Formula & Symmetry & Method & ε″(633 nm) \\
\hline
InPd4Ba2Si3 & P-6m2 & ML-r2SCAN & 12.3 \\
MgAg3Y2 & Fmmm & ML-r2SCAN & 9.1 \\
Zn3Mn2MgY12 & P4/mmm & ML-r2SCAN & 13.9 \\
ZrTiAg2Ge4 & P-62m & ML-r2SCAN & 25.7 \\
Ti9Ga4Fe2B4Ru18 & R-3 & ML-r2SCAN & 29.7 \\
Zn3Rh2Hf3 & P-62m & ML-r2SCAN & 18.5 \\
Sr6Mg & P4/nbm & ML-r2SCAN & 4.2 \\
Fe2In3PdY3 & P6_3mc & ML-r2SCAN & 18.6 \\
ZnCu3Ca2P4 & P-4m2 & ML-r2SCAN & 6.9 \\
InCo2Na2 & Immm & ML-r2SCAN & 16.2 \\
HfFe2Ge2 & P-3m1 & ML-r2SCAN & 20.1 \\
Mg2NiCu & P4/mmm & ML-r2SCAN & 15.0 \\
CuCr2Ir2 & R-3m & ML-r2SCAN & 36.4 \\
Al3Ag4MgLa2 & P-4m2 & ML-r2SCAN & 12.5 \\
Pd3PtSi & P4mm & ML-r2SCAN & 17.1 \\
La2Ru5P & Pbam & ML-r2SCAN & 21.7 \\
AuNi2Zr2 & P4/mbm & ML-r2SCAN & 18.8 \\
ZnPd5Mg2B2 & P4/mbm & ML-r2SCAN & 14.9 \\
Cu3Ca2Si5 & Ibam & ML-r2SCAN & 18.6 \\
Pt2In6Ag & Immm & ML-r2SCAN & 16.4 \\
AlGa6Mg & P4/mmm & ML-r2SCAN & 23.7 \\
AgNi4Fe2La11 & P2_1/m & ML-r2SCAN & 20.0 \\
SnAu2Sc2 & C2/c & ML-r2SCAN & 20.1 \\
Pd8As2Te & C2/m & ML-r2SCAN & 16.6 \\